Surrogate-model predictions for known or invented materials (not first-principles results).

- Ba$_3$MgO$_9$Sb$_2$ (P6$_3$/mmc): ML-r²SCAN+U vibrational free energy (100 K) 56 meV/atom
- Co$_4$PdPt$_{15}$ (Cmmm): ML-r2SCAN formation energy with spin-orbit coupling -0.1 eV/atom
- F$_3$FrZn (I4/mcm), at 300 K: ML-r2SCAN lattice thermal conductivity in 100 nm grains 1.7 W/(m K)
- Sc$_5$Si$_2$Te$_3$Zr$_3$ (Cmcm): ML-r2SCAN elastic constant (C12) 57 GPa
- YMg(100) (Pm$\bar{3}$m)/SrZn$_2$As$_2$(0001) (P$\bar{3}$m1) interface: ML-r²SCAN+rVV10 shortest distance across 2.8 Å
- SrSGa2O5 (C2): ML-r2SCAN largest harvesting figure 4.3 GPa
- In$_{0.125}$Ga$_{0.875}$As$_{0.8125}$Sb$_{0.1875}$/GaAs on In$_{0.125}$Ga$_{0.875}$P(001): ML-HSE06 + spin-orbit coupling predicted first layer's gap 0.9 eV
- MgBiO2Br (Cmcm), at 300 K: ML-r2SCAN lattice thermal conductivity (c) 5 W/(m K)
- CrNbO$_{13}$Sr$_2$V$_3$ (P4$_2$nm): ML-r²SCAN+U shifted to the HSE06 gap refractive index at 589 nm (along c) 2.5
- Cu$_3$Ge$_2$Y (Imma): ML-r2SCAN reflectance (633 nm) 51 %
- Y2SeSb (I41/amd): ML-r²SCAN+rVV10 sunlight absorbed by an opaque piece 56 %
- AlAu$_{14}$Co$_7$Mg$_{14}$ (Pmma): ML-r2SCAN interband ε2 (1.5 eV) 27
- Ba$_8$Mg$_2$Zn (C2/m): ML-r2SCAN Poisson ratio 0.27
- TbFe9Si4 (I4/mcm): ML-r2SCAN states at Fermi level 0.58 per eV per atom
- CrZn$_{12}$ (P6$_3$/m): ML-r2SCAN bulk over shear modulus 2.1
- Ca$_5$Fe$_2$S$_8$ (I4/mmm): ML-r2SCAN largest atomic moment 3.4 μB